# Machine-learning estimates (not simulated directly)

RuPt₂ intermetallic (#58), (110) facet; ML-r²SCAN+rVV10; work function: 5.38 eV
PdBi₂NiIn₂F₁₈ (#163), at 300 K; ML-r²SCAN+U; κ_lat without phonon-isotope scattering: 1.57 W m⁻¹ K⁻¹
melilite-type ZnCa₂Ge₂O₇, (001) facet, from the bulk band edges; ML-hybrid DFT (HSE06); ionization energy: 4.85 eV
Y₆Ni₄Pd intermetallic (#12); ML-DFT (r2SCAN); predicted energy band gap: 0.00 eV